# ML estimates for known or invented materials (not calculations)

We ran ML-r2SCAN+rVV10 on O$_{3}$SnW (Pc) and found that its formation energy per atom is -1.9 eV atom⁻¹.
When Mg$_{12}$Pd$_{45}$Sn$_{2}$Ta$_{4}$ (Amm2) is calculated with ML-DFT-r2SCAN, the formation energy per atom is -0.5 eV atom⁻¹.
We ran ML-DFT-r2SCAN on CaBi2ZrTe6 (P-3m1) and found that its formation energy per atom is -0.8 eV atom⁻¹.
We ran ML-DFT-HSE06 on Cr$_{6}$O$_{12}$Zr (R-3) and found that its formation energy per atom is -2.4 eV atom⁻¹.
When BaIn$_{4}$PbSn (Cmmm) is calculated with ML-DFT-r2SCAN, the formation energy per atom is -0.3 eV atom⁻¹.
We ran ML-DFT-r2SCAN on Au$_{2}$Bi$_{2}$Ti$_{5}$W (I4/mcm) and found that its formation energy per atom is -0.2 eV atom⁻¹.
We ran ML-DFT-r2SCAN on C$_{2}$Ta$_{2}$V (R3) and found that its formation energy per atom is -0.6 eV atom⁻¹.
We ran ML-DFT-r2SCAN on Cu$_{3}$Hf$_{19}$In$_{8}$ (Cm) and found that its formation energy per atom is -0.2 eV atom⁻¹.
When MoN$_{3}$Sc (R3c) is calculated with ML-DFT-r2SCAN, the formation energy per atom is -1.0 eV atom⁻¹.
We ran ML-r2SCANh on Al3In5Cu3As6S5 (R-3m) and found that its formation energy per atom is -0.6 eV atom⁻¹.
When Ba$_{5}$NiO$_{2}$ (I4/mmm) is calculated with ML-DFT-r2SCAN, the formation energy per atom is -1.3 eV atom⁻¹.
We ran ML-DFT-r2SCAN on Al$_{3}$Ir$_{4}$KSn (P4/nmm) and found that its formation energy per atom is -0.7 eV atom⁻¹.